# Values estimated by a neural network for possibly hypothetical materials (not calculations)

Pt7In3Ge2 (Cmmm, No. 65) | ML-r2SCAN | imaginary part of the interband dielectric function at 5 eV 7.55
InAlScS4 (Pbam, No. 55) | ML-r2SCAN | modulus of elasticity 63 GPa
VTi2Ca5 (I4/mcm, No. 140) | ML-r2SCAN | net magnetization 0.006 T
Zr2Pd2CuAuAl2 (P-4m2) | ML-r2SCAN | density of states at the Fermi energy 0.380 per eV per atom
CrMo3C3 (P63/mmc, No. 194) | ML-r2SCAN | modulus of hydrostatic compression 294 GPa
SrAg2SnTe3S (P1) | ML-r2SCAN+rVV10 and r2SCAN | effective mass of the electron polaron 0.388 mₑ
CeCaSiO5 (C2/c, No. 15) | ML-r2SCAN | F_vib including zero-point energy at 50 K 71.2 meV atom⁻¹
Co6BaAs2 (P4/mmm, No. 123) | ML-r2SCAN | maximum plasma energy ħω_p 3.82 eV
C8H12N2ZnO4Te (Pmc21, No. 26) | ML-r2SCAN+rVV10 | elastic tensor component C66 9.7 GPa
orthorhombic TiSi(110)/cubic C(100) interface | ML-r2SCAN+rVV10 | interface dipole potential -1.79 eV
C12H16INO2S (P21, No. 4) | ML-r2SCAN | F_vib including zero-point energy at 600 K 140 meV atom⁻¹
CsGe (P21/c) | ML-r2SCAN+rVV10 | predicted V(∂Eg^dir/∂V) -0.95 eV